# Learned estimates of DFT results for possibly hypothetical materials

Calculations on KCdCl3 [Pnma] with ML-r²SCAN yield a m_e* along c of 0.51 m₀.
With ML-r²SCAN, we obtain for NaCaGaF6 [P-3] a m_e* along c of 0.61 m₀.
With ML-r2SCAN+rVV10, we obtain for AgTaBr3Cl3 [R3m] a m_e* along c of 2.75 m₀.
With ML-r2SCAN+rVV10, we obtain for C33H20 [I-4] a m_e* along c of 3.9 m₀.
Calculations on KTbCr2O8 [P212121] with ML-r²SCAN yield a m_e* along c of 8.3 m₀.
Calculations on Sr3SnSe4 [Pmm2] with ML-r2SCAN+rVV10 yield a m_e* along c of 0.32 m₀.
Calculations on C14H8ClOBr4 [P2/c] with ML-r2SCAN+rVV10 yield a m_e* along c of 2.63 m₀.
Calculations on C12H11NO2S2 [P-1] with ML-r2SCAN+rVV10 yield a m_e* along c of 3.8 m₀.
Calculations on Sn2IF3 [Cmcm] with ML-r²SCAN yield a m_e* along c of 0.40 m₀.
With ML-r2SCAN+rVV10, we obtain for C16H13IN2S [P-1] a m_e* along c of 4.0 m₀.
Calculations on CdReO4Cl [Ima2] with ML-r²SCAN yield a m_e* along c of 4.4 m₀.
Calculations on Ba4AlIr2O10 [Cmc21] with ML-r²SCAN yield a m_e* along c of 12.3 m₀.
Calculations on SrZrN2 [P-1] with ML-r²SCAN yield a m_e* along c of 0.43 m₀.
Calculations on Ac2PH3 [P-3m1] with ML-r²SCAN yield a m_e* along c of 0.43 m₀.
With ML-r2SCAN+rVV10, we obtain for Sn2SeS2O [P21] a m_e* along c of 0.33 m₀.
Calculations on Cs6Te4Pd3S2 [C2/m] with ML-r2SCAN+rVV10 yield a m_e* along c of 1.75 m₀.